These calculated values have been blurred a little, so none is exact

When Cu at an interstitial site adjacent to N substituting for O in monoclinic HfO2 (P21/c) is calculated with approximate HSE06 (remark: the host may rearrange around N_O–Cu_i(-2)), the complex binding energy, N_O(-1) + Cu_i(-1) → N_O–Cu_i(-2) is 0.06 eV.

When Ti occupying one Si site paired with Cl at a site normally held by C at nearest-neighbour distance in 4H-SiC is calculated with approximate HSE06, the binding energy (positive if they attract) (Cl_C(+1) + Ti_Si(0) → Cl_C–Ti_Si(+1)) is 1.24 eV.